Estimates, from a fitted model

Each compound, then its ML-estimated static dielectric constant
Ba4NdAl3O10 is 15.4
Sn2HgPH3Br2O3 is 12.5
AuBrO is 8.5
O12Sr3Ta3Tb is 28.1
KLi3SiO4 is 7.4
Cs2NaMg2NbF12 is 6.3
LuSiClO3 is 8.3
Rb2Mn6Zn2Cu3O18 is 10.7
Ba2HoNbCe0.018O1.51S4.53 is 27.7
YScS3 [Pnma, No. 62] is 21.1
Zr3Ru2(SnO3)5 is 27.1
Gd2MnCoS6 is 19.7
Ba2ZnTeO6 [C2/m, No. 12] is 16.5
ZnGe0.33Ti0.67O3 is 25.5
C10Fe2I2Mn2O11 [C2/c, No. 15] is 5.3
AlTeSbO6 is 13.8